Estimated by a model fitted to DFT

formula  space group  case  theory  result
tetragonal ZrO2  -  Zr-site Mg with an adjacent Zr vacancy carrying total charge -6  estimated HSE06  hopping barrier for long-range diffusion 2.65 eV
ZnS  F-43m  tantalum migration by the interstitial mechanism, zinc-blende, charge +1  estimated r2SCAN  kinetic barrier to long-range diffusion 1.13 eV
WS2  P63/mmc  interstitial In atoms in the +3 charge state, bulk 2H  ML-r2SCAN  migration barrier 1.24 eV
HfSiO$_4$ (hafnium silicate)  No. 141  migration of the vanadium interstitial, zircon-type, q=+3  ML-r2SCAN  migration barrier 0.76 eV
4H-SiC  -  S_i(-2)  surrogate r2SCAN  migration barrier 1.57 eV
rock-salt MgO  -  Ti substituting Mg and migrating via a Mg vacancy with charge -1  ML-predicted r2SCAN  migration barrier 2.7 eV
YF3  -  interstitial Ga [+1], orthorhombic  ML-r2SCAN  diffusion barrier 0.88 eV
Ge  -  F substituting Ge and migrating via a Ge vacancy in the +1 charge state, diamond-cubic  estimated r2SCAN  migration enthalpy 2.4 eV
ZnO  -  Co interstitial carrying total charge +3, wurtzite  ML-r2SCAN  migration barrier 1.35 eV
Y2O3  Ia-3  Hf migration by the vacancy mechanism, bixbyite, on Y's site, paired with a vacancy of Y, charge -2  ML-HSE06  energy barrier for diffusion (excluding formation) 3.19 eV
GaSb  -  I atom at an interstitial site with charge +1, zinc-blende  surrogate HSE06  long-range migration barrier 1.19 eV
BeO  -  Sc interstitial in the +3 charge state, wurtzite  estimated r2SCAN  energy barrier for diffusion (excluding formation) 1.95 eV
Ir  -  B interstitial, fcc  surrogate r2SCAN  rate-limiting migration barrier 1.27 eV
TiO2  I41/amd  Ni interstitial in charge state +1, anatase  estimated r2SCAN  activation energy for migration 0.63 eV
Al2O3  -  -3 state of Zn_Al–V_Al pair, corundum  ML-predicted r2SCAN  migration barrier 2.41 eV
ZnSe  -  Sc substituting Zn and migrating via a Zn vacancy carrying total charge -1, zinc-blende  surrogate r2SCAN  migration barrier 1.46 eV